Estimated by a model fitted to DFT

ML-r²SCAN+rVV10 run on I4/mmm Bi2O2Se(103) on Fdd2 Au2O3(110) finished: work of separation per unit area = 2.17 J/m²
ML-r²SCAN+rVV10 run on Zr3O(10-11) [R-3c]/CdSe(11-20) [P6_3mc] stack (remark: this method failed a lab check: work of separation) finished: work of separation per unit area = 1.98 J/m²
ML-r²SCAN+rVV10 run on MgTe(10-10) [P6_3mc]/ZnP2(001) [P4_32_12] stack finished: work of separation per unit area = 0.5 J/m²
ML-r²SCAN+rVV10 run on Co(111) [Fm-3m]/Nb3Sn(111) [Pm-3n] stack finished: work of separation per unit area = 3.65 J/m²
ML-r²SCAN+rVV10 run on NbN(10-12) [P-6m2]/TiCoSb(100) [F-43m] stack (remark: this method failed a lab check: work of separation) finished: work of separation per unit area = 3.72 J/m²
ML-r²SCAN+rVV10 run on NiB(111) [Cmcm]/CuAl(10-1) [C2/m] stack finished: work of separation per unit area = 2.62 J/m²
ML-r²SCAN+rVV10 run on BaPdS2(110) [Cmcm]/CuInS2(101) [I-42d] stack finished: work of separation per unit area = 0.61 J/m²
ML-r²SCAN+rVV10 run on WC(11-20) [P-6m2]/Ti3AlC(110) [Pm-3m] stack finished: work of separation per unit area = 5 J/m²
ML-r²SCAN+rVV10 run on Zr(0001) in contact with Mo2C(101) (remark: this method has passed no lab check, and failed one on pairs that react) finished: interface separation energy = 4.65 J/m²
ML-r²SCAN+rVV10 run on Im-3m Li(100) on I-42m Ag2BaGeS4(001) (remark: this method failed a lab check: work of separation) finished: work of separation per unit area = 1.87 J/m²
ML-r²SCAN+rVV10 run on Ba3SnO(110) [Pm-3m]/Au(111) [Fm-3m] stack finished: work of separation per unit area = 1.31 J/m²
ML-r²SCAN+rVV10 run on AgAlSe2(110) [I-42d]/MgMoO4(110) [C2/m] stack finished: work of separation per unit area = 0.57 J/m²
ML-r²SCAN+rVV10 run on ThN(111) [Fm-3m]/SiC(111)B [F-43m] stack (remark: this method failed a lab check: work of separation) finished: work of separation per unit area = 4.23 J/m²
ML-r²SCAN+rVV10 run on BaSrTi2O6(110) [I4mm] [perovskite (100)]/HfSe3(001) [P2_1/m] stack finished: work of separation per unit area = 0.55 J/m²
ML-r²SCAN+rVV10 run on R-3 ZnPdF6(01-12) on Pnma La2TiO5(001) finished: work of separation per unit area = 1.21 J/m²
ML-r²SCAN+rVV10 run on SrSn2As2(0001) [R-3m]/TbMg(100) [Pm-3m] stack finished: work of separation per unit area = 1.87 J/m²
ML-r²SCAN+rVV10 run on TiN(100) [Fm-3m]/ZnAl2Te4(100) [I-4] stack (remark: this method failed a lab check: work of separation) finished: work of separation per unit area = 0.41 J/m²
ML-r²SCAN+rVV10 run on Pbcn CaNb2O6(010) on P2/c InTaO4(110) finished: work of separation per unit area = 1.19 J/m²
ML-r²SCAN+rVV10 run on Fm-3m NdSe(100) on P4/mcc NbTe4(100) finished: work of separation per unit area = 1.06 J/m²
ML-r²SCAN+rVV10 run on AgBr(100) [Fm-3m]/LiF(100) [Fm-3m] stack finished: work of separation per unit area = 0.3 J/m²
ML-r²SCAN+rVV10 run on TaC(100) [Fm-3m]/BaZnOS(010) [Cmcm] stack (remark: this method failed a lab check: work of separation) finished: work of separation per unit area = 0.69 J/m²
ML-r²SCAN+rVV10 run on YAg(111) [Pm-3m]/Al(111) [Fm-3m] stack finished: work of separation per unit area = 2.19 J/m²
ML-r²SCAN+rVV10 run on P21/c LaTaO4(001) on P4/nmm CaHCl(001) finished: work of separation per unit area = 0.39 J/m²
ML-r²SCAN+rVV10 run on IrGe4(0001) [P3_121]/ZnTe(110) [F-43m] stack (remark: this method failed a lab check: work of separation) finished: work of separation per unit area = 0.8 J/m²